# Approximate values from a learned model

* monoclinic MgSmPmSiO6 (space group P21, No. 4): ML-DFT-r2SCAN static relative permittivity 17.7
* MnSeO3·2H2O (space group P21/c): ML-r2SCAN+U and HSE06 static relative permittivity 6.7
* orthorhombic GaCoLa2O6 (space group Pmma, No. 51): ML-DFT-r2SCAN static relative permittivity 27.1
* rhombohedral VNb4LaS4O26 (space group R3, No. 146): ML-DFT-r2SCAN static relative permittivity 21.8
* tetragonal SnZnP2 (space group I-42d, No. 122): ML-r2SCAN and r2SCAN+rVV10 static relative permittivity 12.5
* trigonal ScCuSe2 (space group P3m1, No. 156): ML-r2SCAN+rVV10 static relative permittivity 19.0
* orthorhombic Rh2TaScSb2 (space group Pmn21, No. 31): ML-DFT-r2SCAN static relative permittivity 22.2
* rhombohedral FeAgS2 (space group R-3m, No. 166): ML-DFT-r2SCAN static relative permittivity 21.7
* Mg6Zr5V6Si2O24 (space group Pnma): ML-r2SCAN+U and HSE06 static relative permittivity 12.4
* TlScHf2S6 (space group P-31m): ML-r2SCAN and r2SCAN+rVV10 static relative permittivity 21.0
* triclinic TiAlScO5 (space group P-1, No. 2): ML-r2SCAN0 static relative permittivity 20.8
* monoclinic TiVO7N (space group P21/c, No. 14): ML-r2SCAN and r2SCAN+rVV10 static relative permittivity 14.6
* Ca3Mn2Si3O12 (space group I41/a): ML-r2SCAN+U and PBEsol+U static relative permittivity 11.7
* orthorhombic Cd5Te4Se (space group Pnma, No. 62): ML-r2SCAN and r2SCAN+rVV10 static relative permittivity 10.7
* Zn3N2 (space group R-3c): ML-DFT-r2SCAN static relative permittivity 25.6
* GdC2 (space group C2/m): ML-DFT-r2SCAN static relative permittivity 16.0